Surrogate-model predictions for materials that may not exist (not simulated directly)

We ran ML-r2SCAN meta-GGA on Mg3CdS4 [P-43m] and found that its vibrational free energy (100 K) is 39.5 meV/atom. When a neutral Zn vacancy in La4FeZn [C2/c] (Zn-rich) is calculated with ML-r2SCAN meta-GGA, the change of net moment is 0.02 μB. When NPtAl [P63/mmc] is calculated with ML-r2SCAN meta-GGA (remark: probably metallic, and in good metals electrons carry most of the heat), the minimum lattice thermal conductivity is 1.14 W/(m K). We ran ML-r2SCAN meta-GGA on Ir4ZnAl3 [Pmmm] and found that its hydrostatic bulk modulus is 249 GPa. We ran ML-r2SCAN meta-GGA on BaBeSiO4 [P63] and found that its isochoric specific heat at 298 K is 0.482 J/(g K). We ran ML-r2SCAN meta-GGA on Na4LiF5 [Immm] and found that its elastic constant (C66) is 34.2 GPa. When Ra2SiO3Br2 [I4/m] is calculated with ML-r2SCAN meta-GGA, the highest polar longitudinal frequency is 997 cm-1. We ran ML-r2SCAN meta-GGA on KRbMgF4 [I4mm] and found that its r2SCAN gap without the coupling is 7.42 eV.